EuFeSe3 has an ML-estimated Young's modulus of 44.6 GPa at room temperature.